Task: estimate the ML-r²SCAN result for Pd3CuIn4Hf12Ca2 (space group P-1).
Answer: reflectance at the dip 47 %